Estimated by a model fitted to DFT

{"compound": "cubic Y2O3", "space_group": "Ia-3", "system": "B at a site normally held by Y immediately neighbouring a single As atom replacing O", "method": "estimated HSE06", "binding energy (positive if they attract) (between neutral defects) [eV]": 1.9}
{"compound": "3C-SiC", "system": "mobile interstitial Cu carrying total charge +2", "method": "estimated r2SCAN", "diffusion barrier [eV]": 1.98}
{"compound": "α-quartz SiO2", "system": "nitrogen substituting for oxygen paired with selenium replacing an oxygen atom", "method": "surrogate HSE06", "binding energy for N_O(0) + Se_O(0) → N_O–Se_O(0) [eV]": 0.36}
{"compound": "alpha-Al2O3", "space_group": "R-3c", "system": "S on the O site beside Be substituting for Al", "method": "ML-predicted HSE06", "remark": "shallow levels aren't counted", "location of ε(+3/+1) above the valence band edge [eV]": 1.61}
{"compound": "zinc-blende GaAs", "space_group": "F-43m", "system": "substitutional S on the As sublattice beside a Lu_Ga substitution", "method": "surrogate HSE06", "binding energy of the complex formed via Lu_Ga(0) + S_As(+1) → Lu_Ga–S_As(+1) [eV]": 0.3}
{"compound": "diamond cubic Si", "space_group": "Fd-3m", "system": "complex of a K_i interstitial and a Si_i interstitial", "method": "surrogate HSE06", "binding energy (positive if they attract) (K_i(+1) + Si_i(-1) + e⁻ → K_i–Si_i(-1)) [eV]": 1.2}
{"compound": "zinc-blende InP", "system": "substitutional O on the P sublattice beside B substituting for In", "method": "surrogate HSE06", "pair binding energy (B_In(0) + O_P(+1) → B_In–O_P(+1)) [eV]": 0.44}
{"compound": "Ge", "space_group": "Fd-3m", "system": "migration of interstitial Nb, diamond-cubic, charge +1", "method": "ML-r2SCAN", "diffusion barrier [eV]": 1.31}
{"compound": "monoclinic ZrO2", "system": "Y at a site normally held by Zr as a nearest neighbour of the N_i defect", "method": "ML-predicted HSE06", "remark": "shallow levels aren't counted", "transition level for +1/0 relative to the VBM [eV]": 2.19}
{"compound": "wurtzite GaN", "space_group": "P63mc", "system": "As replacing a Ga atom next to substitutional La on the Ga sublattice", "method": "surrogate HSE06", "stabilization energy of the pair in As_Ga(0) + La_Ga(0) → As_Ga–La_Ga(0) [eV]": 0.47}
{"compound": "zinc-blende BN", "system": "Be substituting for B in the first coordination shell of Sr substituting for B", "method": "ML-predicted HSE06", "stabilization energy of the pair in Be_B(-1) + Sr_B(+1) + h⁺ → Be_B–Sr_B(+1) [eV]": 1.54}
{"compound": "ferroelectric orthorhombic HfO2", "system": "nearest-neighbour configuration of Mo at a site normally held by Hf and the Hf vacancy", "method": "surrogate HSE06", "remark": "shallow levels aren't counted", "position of the +1/-2 level above the VBM [eV]": 1.54}
{"compound": "HfZrO4", "space_group": "Pc", "system": "1NN complex of the Sr_Hf substitutional defect with Ti at a site normally held by Hf, an ordered alloy", "method": "ML-HSE06", "reaction energy gain for Sr_Hf(+1) + Ti_Hf(0) → Sr_Hf–Ti_Hf(+1) [eV]": 0.64}
{"compound": "CaF2", "system": "interstitial Co atom, q = +3, fluorite-type", "method": "ML-estimated HSE06", "energy barrier for diffusion (excluding formation) [eV]": 2.35}
{"compound": "zinc-blende GaP", "system": "empty Ga lattice site next to an extra C atom between lattice sites", "method": "ML-estimated HSE06", "binding energy of the +2 complex [eV]": 3.34}
{"compound": "wurtzite AlN", "system": "single As atom replacing N and W occupying one Al site on neighbouring sites", "method": "estimated HSE06", "remark": "shallow levels aren't counted", "ε(0/-1) − E_V [eV]": 4.74}
{"compound": "ZnSe", "space_group": "F-43m", "system": "Sn hopping via vacancies, zinc-blende, on Zn's site, paired with a vacancy of Zn, charge 0", "method": "estimated HSE06", "long-range migration barrier [eV]": 1.7}
{"compound": "In2O3", "space_group": "Ia-3", "system": "As_In bound to a nearest-neighbour In vacancy, q = -1, bixbyite", "method": "surrogate r2SCAN", "migration barrier [eV]": 2.68}
{"compound": "alpha-SnO", "system": "complex of Ta at a Sn site and interstitial Na", "method": "ML-predicted HSE06", "charge-neutral pair binding energy [eV]": -0.18}
{"compound": "β-Ga2O3", "system": "Cd on Ga's site next to S on O's site", "method": "ML-HSE06", "pair binding energy at total charge +1 [eV]": 1.02}
{"compound": "rutile SnO2", "system": "I interstitial, q = +1", "method": "ML-estimated r2SCAN", "migration barrier [eV]": 0.63}